Estimated by a model fitted to DFT

crystal & method & remark & result \\
\hline
tetragonal WO$_3$(001) deposited on cubic CaO(100) & surrogate r2SCAN+rVV10 & - & interface separation energy 0.39 J/m² \\
cubic TiIr$_3$(100) deposited on monoclinic TaSb$_2$(10-1) & surrogate r2SCAN+rVV10 & - & interface separation energy 2.82 J/m² \\
Au(111) in contact with Ta-terminated Ta$_2$B(001) & surrogate r2SCAN+rVV10 & this method has passed no lab check, and failed one on pairs that react & work of interfacial separation per unit area 4.06 J/m² \\
cubic YZn(100) deposited on monoclinic ZnAs$_2$(100) & surrogate r2SCAN+rVV10 & this method failed a lab check: work of separation & interface separation energy 2.33 J/m² \\
tetragonal Mo$_5$Ge$_3$(101) deposited on trigonal GeO$_2$(10-10) & surrogate r2SCAN+rVV10 & this method failed a lab check: work of separation & interface separation energy 3.23 J/m² \\
Sc(0001) in contact with HfN(001) & surrogate r2SCAN+rVV10 & this method has passed no lab check, and failed one on pairs that react & work of interfacial separation per unit area 2.85 J/m² \\
Pm-3m HoTl(111) on Fm-3m CoSi2(111) & surrogate r2SCAN+rVV10 & - & interface separation energy 2.59 J/m² \\
cubic Ca(111) deposited on C15 NdMg$_2$(111) & surrogate r2SCAN+rVV10 & - & interface separation energy 1.32 J/m² \\
Au(111) in contact with AlF$_3$(10−10) & surrogate r2SCAN+rVV10 & this method failed a lab check: a work of adhesion's change between two substrates & work of interfacial separation per unit area 0.22 J/m² \\
Cd(0001) in contact with Ca-terminated CaZrO$_3$(010) & surrogate r2SCAN+rVV10 & this method failed a lab check: a work of adhesion's change between two substrates & work of interfacial separation per unit area 0.71 J/m² \\
M-LiTa$_3$O$_8$(110) deposited on rhombohedral Al$_2$O$_3$(01-12) & surrogate r2SCAN+rVV10 & - & interface separation energy 1.13 J/m² \\
Pm-3m ThTe(110) on Fm-3m BaF2(111) & surrogate r2SCAN+rVV10 & this method failed a lab check: work of separation & interface separation energy 0.91 J/m² \\
rhombohedral LiPb(11-20) deposited on orthorhombic TiSi(001) & surrogate r2SCAN+rVV10 & - & interface separation energy 1.34 J/m² \\
rhombohedral NaRhO$_2$(0001) deposited on orthorhombic PbO(100) & surrogate r2SCAN+rVV10 & - & interface separation energy 0.49 J/m² \\
R-3m RbTmS2(10-14) on R-3m Bi2Te3(0001) & surrogate r2SCAN+rVV10 & - & interface separation energy 0.33 J/m² \\
cubic SrN$_2$O$_6$(110) deposited on perovskite NdRhO$_3$(100) & surrogate r2SCAN+rVV10 & - & interface separation energy 0.93 J/m² \\
tetragonal YSi$_2$(001) deposited on cubic InP(100) & surrogate r2SCAN+rVV10 & this method failed a lab check: work of separation & interface separation energy 1.71 J/m² \\
fcc Ag(111) deposited on tetragonal CuGaS$_2$(110) & surrogate r2SCAN+rVV10 & this method failed a lab check: work of separation & interface separation energy 0.98 J/m² \\
rhombohedral Bi$_2$Se$_3$(0001) deposited on cubic BaTe(100) & surrogate r2SCAN+rVV10 & - & interface separation energy 0.34 J/m² \\
Imm2 Cu2GeTe3(101) on P63mc Ru7B3(0001) & surrogate r2SCAN+rVV10 & - & interface separation energy 3.11 J/m² \\
hexagonal BaAg$_5$(0001) deposited on cubic Fe(100) & surrogate r2SCAN+rVV10 & - & interface separation energy 2.07 J/m² \\
fcc Ni(111) deposited on CrB-type NiB(110) & surrogate r2SCAN+rVV10 & - & interface separation energy 3.49 J/m² \\
tetragonal NbAs(101) deposited on cubic LaPb$_3$(111) & surrogate r2SCAN+rVV10 & - & interface separation energy 1.83 J/m² \\
tetragonal CoPt(001) deposited on cubic YZn(100) & surrogate r2SCAN+rVV10 & - & interface separation energy 3.93 J/m² \\
cubic CsPbBr$_3$(110) deposited on orthorhombic KNbO$_3$(100) & surrogate r2SCAN+rVV10 & - & interface separation energy 0.42 J/m² \\
hexagonal Zr(0001) deposited on tetragonal Co$_2$B(101) & surrogate r2SCAN+rVV10 & - & interface separation energy 4.72 J/m² \\
Fm-3m YB12(100) on I4/mmm Sr4P2O(001) & surrogate r2SCAN+rVV10 & this method failed a lab check: work of separation & interface separation energy 1.23 J/m² \\
fcc Pt(100) deposited on hexagonal Cd(0001) & surrogate r2SCAN+rVV10 & - & interface separation energy 3.37 J/m² \\
Rh(111) in contact with Ti-terminated Ti$_3$AlC$_2$(0001) & surrogate r2SCAN+rVV10 & this method has passed no lab check, and failed one on pairs that react & work of interfacial separation per unit area 5.96 J/m² \\
β-Ta$_2$N(10-10) deposited on CsCl-type PrCd(110) & surrogate r2SCAN+rVV10 & - & interface separation energy 2.81 J/m² \\
cubic Fe(100) deposited on cubic SrS(100) & surrogate r2SCAN+rVV10 & this method failed a lab check: work of separation & interface separation energy 0.86 J/m² \\
cubic LaPt$_2$(111) deposited on hexagonal Sr(0001) & surrogate r2SCAN+rVV10 & - & interface separation energy 1.6 J/m² \\